Estimates, from a fitted model

ML-estimated energy gap [eV]:
CdZnAl<sub>2</sub>Se<sub>5</sub>, 2.88
Cs<sub>3</sub>Sb<sub>0.79</sub>Bi<sub>1.21</sub>Br<sub>9</sub> (P-3m1), 2.42
SmLaO<sub>3</sub>, 5.15
MgCd2HgSe4 (I-4), 1.59
Sr2GeSe3F2, 2.32
MnAgO<sub>2</sub>, 1.80
TbSb0.6Ta2.4O9, 3.90
La<sub>0.04</sub>MnGa<sub>1.96</sub>Se<sub>4</sub>, 2.54
K0.2Rb0.8YS2 (R-3m), 3.96
Ba2InSbS5 (Cmc21), 2.45
MoS<sub>1.61</sub>Se<sub>0.39</sub>, 1.83
ZnEr<sub>2</sub>Se<sub>4</sub>, 1.89
In0.05Ga0.95As (F-43m), 1.33
CuGa<sub>0.3</sub>In<sub>0.7</sub>Te<sub>2</sub> (I-42d), 1.07
LaRhS<sub>3</sub>, 0.90
NaY(Te<sub>2</sub>S<sub>5</sub>)<sub>2</sub>, 1.67